{"compound": "Ni₂VO₃(AsO₄)", "space_group": "Cm", "system": "(010)-oriented surface, from the bulk band edges", "method": "ML-r2SCAN+U", "IP [eV]": 7.31}
{"compound": "(210)-oriented Na₄CdSi₂Se₆ surface", "space_group": "C2", "system": "from the bulk band edges", "method": "ML-hybrid DFT (HSE06)", "IP [eV]": 5.65}
{"compound": "(101̄0)-oriented ZnIn₂Ga₂O₇ surface", "space_group": "P6₃mc", "system": "from the bulk band edges", "method": "ML-DFT (r2SCAN)", "IP [eV]": 6.53}
{"compound": "(101̄1)-oriented ZnTa₂O₆ surface", "space_group": "R3", "system": "from the bulk band edges", "method": "ML-DFT (r2SCAN)", "IP [eV]": 8.11}
{"compound": "BaZrO3", "space_group": "Pnma", "system": "(012) surface, from the bulk band edges", "method": "ML-DFT (r2SCAN)", "IP [eV]": 5.71}
{"compound": "AuRhO2", "space_group": "R-3m", "system": "(01-15) surface, from the bulk band edges", "method": "ML-hybrid DFT (HSE06)", "IP [eV]": 5.98}
{"compound": "(001)-oriented Ba₅TeS₄ surface", "space_group": "Immm", "system": "from the bulk band edges", "method": "ML-hybrid DFT (HSE06)", "IP [eV]": 4.62}
{"compound": "(001)-oriented SrMoOF₄ surface", "space_group": "Pbcm", "system": "from the bulk band edges", "method": "ML-hybrid DFT (HSE06)", "IP [eV]": 6.22}
{"compound": "(101)-oriented scheelite ScPO₄ surface", "system": "from the bulk band edges", "method": "ML-DFT (r2SCAN)", "IP [eV]": 7.19}
{"compound": "TlSbSiO5", "space_group": "R-3", "system": "(10-10) surface, from the bulk band edges", "method": "ML-hybrid DFT (HSE06)", "IP [eV]": 7.47}
{"compound": "(101̄2)-oriented SrAg₂Te₂ surface", "space_group": "P3̄m1", "system": "from the bulk band edges", "method": "ML-hybrid DFT (HSE06)", "IP [eV]": 4.97}
{"compound": "Ag3Mg2SbO6", "space_group": "R-3c", "system": "(10-14) surface, from the bulk band edges", "method": "ML-DFT (r2SCAN)", "IP [eV]": 5.39}
{"compound": "ZnSc2CrO6", "space_group": "P-1", "system": "(011) surface, from the bulk band edges", "method": "ML-r2SCAN+U", "IP [eV]": 5.91}
{"compound": "(001)-oriented SrAs₂O₄ surface", "space_group": "C2", "system": "from the bulk band edges", "method": "ML-r2SCAN+rVV10", "IP [eV]": 5.96}
{"compound": "(100)-oriented NaHSeO₄ surface", "space_group": "P2₁/c", "system": "from the bulk band edges", "method": "ML-hybrid DFT (HSE06)", "IP [eV]": 8.60}
{"compound": "(101̄3)-oriented YInAs₂ surface", "space_group": "P3m1", "system": "from the bulk band edges", "method": "ML-hybrid DFT (HSE06)", "IP [eV]": 4.55}